Predictions of a model fitted to DFT:

[ML-r2SCAN+rVV10] C12H10CdN2O4 (space group I4122, tetragonal): estimated electronic band gap = 3.4 eV